Estimates, from a fitted model

# ML-estimated bandgap [eV]
Rb0.2Cs0.8InTe3O8: 3.84
Ba2As1.4Sb0.6S5: 1.92
Ta2ZnSr3O9: 4.47
Li2In1.6Pb0.4SiSe6: 2.35
SnIn5Sb3Se: 0.21
GaCl1.88F0.12: 4.71
Sr2FeBr7: 2.04
NbSm3O7 (space group Cmcm, no. 63): 3.84
Li5.7PS4.2O1.05Cl1.3: 4.28
Mn0.97Co0.03O2: 1.00
HgAg2SiSe3S: 1.74
B7GeIS5: 2.63
N4SiC4: 6.22
Mn0.02Co0.98O: 2.92
Fe0.1Mn0.9Sb2O4: 2.41
Bi7CsSe11: 0.44